Predictions of a model fitted to DFT

| formula | symmetry | case | method | remark | result |
|---|---|---|---|---|---|
| monoclinic H2 O8 S2 Zn1 | P21/c, #14 | - | ML-r2SCAN | - | Fröhlich coupling constant α for holes 8.2 |
| antimony-phosphorus-tellurium glass (31 at.% Sb, 15 at.% P and 54 at.% Te) | - | - | ML-r2SCAN+rVV10 | a learned potential made the glass | mean bond distance 2.789 Å |
| Ti3B2N4O11 | P2/c | - | ML-HSE06 | - | mean atomic volume 12.5 Å^3/atom |
| orthorhombic Ba1 In1 Nd1 O4 | P212121, #19 | Nd on the In site | ML-r2SCAN with HSE06 band edges | further charges may be stable; 4f levels left out | trap depth Ec − Et (1+/0) 3.80 eV |
| Hf3Au2PdAl3 | P-62m | - | ML-r2SCAN | - | smallest principal value of unscreened ħω_p 1.91 eV |
| NiB2C2 | Pnnm | at 300 K | ML-r2SCAN | - | frequency below which phonons contribute 50% of κL 154 cm^-1 |
| MgCdInS3 | Pna21 | - | ML-r2SCAN | - | polaron binding energy for electrons 34 meV |
| tetragonal Ca4 Cs3 In2 Ru3 Si4 Y2 | P4/mmm, #123 | - | ML-r2SCAN | - | interband contribution to ε2 at 5 eV 4.92 |